Machine-learning estimates, not calculations

1. diamond-cubic Ge in Fd-3m, single S atom replacing Ge next to a single Zn atom replacing Ge: estimated HSE06 binding energy at E_F = mid-gap 1.64 eV
2. rock-salt MgO, first-neighbour pair formed by a vacancy left by a missing O atom and a vacancy left by a missing O atom: estimated HSE06 binding energy (positive if they attract) (v_O(0) + v_O(+1) → v_O–v_O(+1)) 0.23 eV
3. bixbyite In2O3 in Ia-3, complex of a sulfur atom occupying an oxygen site and substitutional zirconium on the indium sublattice: ML-HSE06 energy released by the reaction S_O(0) + Zr_In(+1) → S_O–Zr_In(+1) -0.25 eV
4. zinc-blende GaAs, F on As's site next to Ti on Ga's site: estimated HSE06 binding energy (positive if they attract) (between neutral defects) 0.79 eV